A fitted model's guesses for materials that may not exist:

compound, functional, remark, result
stack with a mixed oxide of niobium (75%) and yttrium (25%) between amorphous SiO2 and amorphous HfO2, ML-r²SCAN, a learned potential made the glass; this method failed a lab check; the HfO2 is largely crystalline, Vth change -0.183 V
crystalline Co3AlN4 gate electrode on a-ZrO2, ML-r²SCAN, a learned potential made the glass; this method failed a lab check, eWF 4.07 eV